# Approximate values from a learned model for materials that may not exist (not simulated directly)

- RhZn₈Si₇Sb₁₆ (120) surface in I4̄: ML-r2SCAN specific surface energy 0.6 J m⁻²
- Co7Al8SbAs16 in R3m, (10-11) surface: ML-r2SCAN specific surface energy 0.9 J m⁻²